A fitted model's guesses for known or invented materials (not simulated directly):

When a GaN channel with an a-Sr0.8Ga0.2O1.1 dielectric is calculated with ML-r2SCAN with hybrid band edges (remark: a learned potential made the glass; this method failed a lab check), the electron barrier is 1.20 eV. We ran ML-r2SCAN with hybrid band edges on a SiGe3 channel with an a-Al0.7Ta0.3O1.54N0.17 dielectric (remark: a learned potential made the glass; this method failed a lab check) and found that its electron barrier is 1.76 eV. We ran ML-r2SCAN with hybrid band edges on a GaN channel with an a-Mg0.7P0.3O1.45 dielectric (remark: a learned potential made the glass; this method failed a lab check) and found that its electron barrier is 2.80 eV. When a GaN channel with an a-Ba0.6Si0.4O1.2N0.13 dielectric is calculated with ML-r2SCAN with hybrid band edges (remark: a learned potential made the glass; this method failed a lab check), the electron barrier is 1.79 eV.